# Machine-learning estimates (not calculations)

Calculations on amorphous Ti0.69Bi0.19Ta0.12O1.965 with ML-r2SCAN+rVV10 (remark: a learned potential made the glass) yield a density of 5.7 g/cm³.
Calculations on amorphous Si0.3Sb0.16Te0.31Se0.23 with ML-r2SCAN+rVV10 (remark: a learned potential made the glass) yield a density of 4.3 g/cm³.
Calculations on amorphous Ge0.37Sb0.19Se0.44 with ML-r2SCAN+rVV10 (remark: a learned potential made the glass) yield a density of 5.0 g/cm³.
With ML-r2SCAN meta-GGA, we obtain for amorphous Co0.42B0.27P0.31 (remark: a learned potential made the glass) a density of 6.0 g/cm³.
With ML-r2SCAN+rVV10, we obtain for amorphous Zr80Si20 oxide (remark: a learned potential made the glass) a density of 4.9 g/cm³.
With ML-r2SCAN+rVV10, we obtain for amorphous Al0.7Si0.15Hf0.15O1.65 (remark: a learned potential made the glass) a density of 4.2 g/cm³.
With ML-r2SCAN+rVV10, we obtain for amorphous TiO2/Na2O-doped SiO2 (4.1 mol% TiO2 and 3.1 mol% Na2O) (remark: a learned potential made the glass) a density of 2.3 g/cm³.
With ML-r2SCAN+rVV10, we obtain for amorphous Si0.74Ba0.2P0.06O1.83 (remark: a learned potential made the glass) a density of 3.1 g/cm³.
With ML-r2SCAN+rVV10, we obtain for amorphous P0.5Ta0.38Zr0.12O2.44 (remark: a learned potential made the glass) a density of 4.7 g/cm³.
With ML-r2SCAN+rVV10, we obtain for amorphous Si0.86Pb0.14O1.86 (remark: a learned potential made the glass) a density of 3.1 g/cm³.
With ML-r2SCAN+rVV10, we obtain for amorphous Ga0.14Ge0.05Te0.13Se0.68 (remark: a learned potential made the glass) a density of 4.6 g/cm³.
Calculations on amorphous Ti54Al24Ge22 oxide with ML-r2SCAN+rVV10 (remark: a learned potential made the glass) yield a density of 3.8 g/cm³.